According to ML-r²SCAN, BaPt9Ga26 (0001) (R3) has a CO adsorption energy (r2SCAN) of -0.97 eV.

According to an ML model of the study of adsorption in HSE06 (starting from r2SCAN+rVV10's structures), the (001) surface of MgHf2Pd9 (P4/mmm) has a ΔE_H* (HSE06) of -0.58 eV.

According to ML-RPBE, Y2Fe14Si3 (11-20) (R3m) has a CO adsorption energy (RPBE) of -1.82 eV.

According to ML-RPBE, AgCu (010) (Pnma) has a RPBE-calculated oxygen adsorption energy ΔE_O* of 1.24 eV.

According to ML-RPBE, SmPt2Mg2 (112) (P4/nmm) has a RPBE-calculated oxygen adsorption energy ΔE_O* of -1.29 eV.

According to ML-RPBE, Mg3Al2Ag3Sn (10-10) (P6_3/mmc) has a RPBE-calculated carbon adsorption energy ΔE_C* of 3.28 eV.

According to an ML model of the study of adsorption in HSE06+D4 (starting from r2SCAN+rVV10's structures), Ca3RhP2 (100) (Pnma) has an adsorption energy E_ads of CO calculated using HSE06 with the D4 dispersion correction of -1.91 eV.

According to ML-RPBE, EuVO3 (013) (Pnma) has a CO adsorption energy (RPBE) of -0.56 eV.

According to ML-RPBE, Hf2Zn2In (110) (Cmmm) has a RPBE-calculated hydrogen adsorption energy ΔE_H* of -0.59 eV.

At the ML-r²SCAN level, the (111) surface of TaAl3 (Pm-3m) shows an Ead of Cl using r²SCAN of -1.39 eV.

At the ML-RPBE level, TaRh6Sn (001) (P4/mmm) shows a RPBE-calculated oxygen adsorption energy ΔE_O* of 0.57 eV.

At the ML-r²SCAN level, Ta8C6N3 (21-30) (P3_1) shows an Ead of H using r²SCAN of -0.31 eV.